Q: What does ML-r2SCAN+rVV10 with HSE06 band edges give for hafnium oxide (010) [Pbca] covered by hexagonal scandium diboride (0001) (remark: this method failed a lab check)?
A: The electron barrier is 1.06 eV.

Q: What does ML-r2SCAN+rVV10 give for the lithium fluoride (001)/cobalt aluminide (110) interface (remark: this method failed a lab check)?
A: The work of separation is 0.28 J/m².

Q: What does an ML model of the study of adsorption in HSE06+D4 (starting from r2SCAN+rVV10's structures) give for the (001) surface of Al5P3Te3 (Pmm2)?
A: The adsorption energy of O by HSE06+D4 is -0.17 eV.

Task: estimate the ML-r2SCAN result for YVSe2S2 (#2).
Answer: bulk modulus 15.7 GPa

Q: What does an ML model of a dielectric-dependent hybrid with spin–orbit coupling give for the β-Ga2O3/β-Al1.25In0.5Ga0.25O3 heterojunction on a (−201) β-AlIn0.25Ga0.75O3 substrate (remark: this method failed a lab check)?
A: The electron barrier from the first layer into the second is 0.63 eV.

Task: estimate the ML-r2SCAN with HSE06's shift result for amorphous Si0.71Ca0.29O0.7N0.67 (remark: a learned potential made the glass; this method failed a lab check).
Answer: estimated Tauc gap 5.08 eV

Task: estimate the ML-r2SCAN+rVV10 result for the zinc(0001)/monolayer WSSe (S side down) junction.
Answer: unrelaxed work of separation 0.45 J/m²

Q: What does ML-r2SCAN give for Sc4Ta2Ti2Ga4C5N5 (#12)?
A: The formation energy is -1.09 eV per atom.

Task: estimate the ML-r2SCAN0 result for SrCa7In16O32 (#215) (remark: without LO-TO splitting).
Answer: highest zone-center phonon 640 cm⁻¹

Task: estimate the ML-r2SCAN+rVV10 result for cubic barium oxide (100) with a cubic barium fluoride (110) overlayer (remark: this method failed a lab check).
Answer: work of separation 0.57 J/m²

Task: estimate the ML-r2SCAN result for Sc/V site exchange in VScP (#63) (charge: 0).
Answer: energy to exchange two nearby atoms 1.87 eV

Task: estimate the ML-HSE06 result for Na12V3B2Rh9S26 (#166).
Answer: estimated band gap 1.63 eV

Task: estimate the ML-r2SCAN with HSE06 band edges result for the gallium nitride (000-1)–HfSn interface (remark: this method failed a lab check).
Answer: electron barrier 0.84 eV

Task: estimate the ML-r2SCAN+rVV10 result for amorphous Zr80Mo20 oxide (remark: a learned potential made the glass).
Answer: density 5.51 g/cm³

Task: estimate the ML-r2SCAN result for a neutral titanium monovacancy in TiSe2 (titanium diselenide) (#194) (Ti-rich).
Answer: formation energy 5.56 eV

Q: What does ML-r2SCAN+rVV10 give for amorphous Ge9As16Se75 (at.%) (remark: a learned potential made the glass)?
A: The Young's modulus is 13.2 GPa.